Values estimated by a neural network (not first-principles results):

compound	symmetry	case	theory	remark	result
amorphous Sb62Sc24Ir14 oxide	-	-	ML-HSE06 hybrid DFT	a learned potential made the glass	predicted bandgap with tail states 3.5 eV
amorphous Ge₀.₄₈Pb₀.₂₈Al₀.₂₄O₁.₆	-	-	ML-r2SCAN+rVV10	a learned potential made the glass	energy of formation from the elements -2.0 eV/atom
Ba₄Au₃P₂₀	Pm-3n, No. 223	-	ML-r2SCAN meta-GGA	without LO-TO splitting	top zone-centre optical mode 461 cm-1
amorphous C₀.₉₃P₀.₀₇	-	-	ML-r2SCAN meta-GGA	a learned potential made the glass	mass density (ρ) 4.3 g/cm³
LiMnPd₆	Fm-3m, No. 225	(111) surface	ML-r2SCAN meta-GGA	-	surface formation energy 1.4 J/m^2
Ti2AlSi3	Amm2	-	ML-r2SCAN meta-GGA	-	intraband plasma frequency 3.3 eV
Tb₃Cu₄Ge₄	Immm, No. 71	-	ML-r2SCAN meta-GGA	-	bulk modulus B0 108 GPa
cadmium oxide/InₓGa₁₋ₓN (x = 0.0625), strained to ZnO (0001)	-	-	ML-HSE06 + SOC	this method failed a lab check	Ec(In₀.₀₆₂₅Ga₀.₉₃₇₅N) - Ec(CdO) 1.3 eV